# Surrogate-model predictions for known or invented materials (not first-principles results)

Hf3Ir4Al2Sb3(110) surface [P-43m] by ML-r2SCAN+rVV10 → surface energy 1.8 J/m2